These calculated values have been blurred a little, so none is exact.

The approximate r2SCAN+rVV10 value of the work of separation for NiAl (110)/CrB-type NbB (111) is about 3.55 J/m².
We consider the rhombohedral Ni₃Se₂ (101̄1)/cubic SrTl (110) interface, for which the approximate r2SCAN+rVV10 work of separation is 1.14 J/m².
For reference, the approximate r2SCAN+rVV10 work of separation for the rutile IrO₂ (101)/hexagonal SrAgP (101̄2) interface (remark: this method failed a lab check: work of separation) is 1.54 J/m².
If you need the work of separation for the orthorhombic Sr₂In₂O₅ (100)/monoclinic Al₂O₃ (100) interface, approximate r2SCAN+rVV10 gives 1.47 J/m².
In the case of the orthorhombic MoO₃ (100)/monoclinic Cu₂SiSe₃ (010) interface, the work of separation from approximate r2SCAN+rVV10 is 0.77 J/m².
Here the work of separation for the L-Mg₂NF (001)/tetragonal BaTiO₃ (100) interface is given by approximate r2SCAN+rVV10 as 2.8 J/m².
With exchange and correlation described by approximate r2SCAN+rVV10, the work of separation for the tetragonal Sn (100)/cubic InP (110) interface (remark: this method failed a lab check: work of separation) is about 0.90 J/m².
In the approximate r2SCAN+rVV10 description of the cubic CoSi₂ (111)/rhombohedral RbLuSe₂ (101̄4) interface (remark: this method failed a lab check: work of separation), the work of separation is 0.23 J/m².
